ML estimates for known or invented materials (not calculations).

Compound & Space group & System & Functional & Remark & Result \\
\hline
cubic C(100) deposited on BeTe(110) & - & - & ML-r2SCAN+rVV10 with HSE06 band edges & - & valence band offset (C relative to BeTe) -0.07 eV \\
Sr$_2$CaAl$_2$Sb$_4$ & C2/m & - & ML-r2SCAN+rVV10 & - & bulk modulus K 38.7 GPa \\
CaGe/Ga$_2$AsP(001) Schottky contact & - & - & ML-r2SCAN meta-GGA & - & interface energy per unit area -0.22 J/m² \\
Ce$_5$Sn$_3$ & P6$_3$/mcm & - & ML-r2SCAN meta-GGA & - & formation energy from the elements -0.71 eV per atom \\
Au(111)/Cu$_3$AsS$_4$(110) interface & - & - & ML-r2SCAN+rVV10 with HSE06 band edges & this method failed a lab check & Φ$_{Bn}$ 0.38 eV \\
Ba3PtPo2 & Immm & (103) surface, from the bulk band edges & ML-HSE06 hybrid DFT & - & ionization potential 4.14 eV \\
Sr2HfPbF12 & Cmcm & - & ML-r2SCAN meta-GGA & without LO-TO splitting & maximum zone-center phonon frequency (no LO-TO splitting) 587 cm^-1 \\
BiScO$_3$/YSc$_{0.5}$Lu$_{0.5}$O$_3$ interface, (001) orientation, at the in-plane lattice constant of LSAT & - & - & an ML model of a dielectric-dependent hybrid with spin–orbit coupling & this method failed a lab check & conduction band offset (YSc$_{0.5}$Lu$_{0.5}$O$_3$ relative to BiScO$_3$) 2.60 eV \\
amorphous As21Sb17Ge18Te29S15 & - & - & ML-HSE06 hybrid DFT & a learned potential made the glass & estimated electronic band gap ignoring tail states 1.48 eV \\
CuIn$_5$Te$_8$ & P-42m & temperature: 300 & ML-r2SCAN+rVV10 & - & isotope-pure κ$_{ph}$ at T = 300 K, averaged over directions (BTE, r2SCAN) 2.86 W/(m·K) \\
Nb$_2$O$_5$ & C2/c & oxygen vacancy (V$_{O}$) diffusion, ion charge: -2, path: the easiest & ML-r2SCAN on a learned potential's paths & - & barrier height for migration 1.13 eV \\
AuZn$_2$GaSe$_4$ & I-42m & V$_{Au}^{0}$ defect, Au-rich & ML-r2SCAN meta-GGA & - & defect formation enthalpy ΔH$_f$ 0.37 eV \\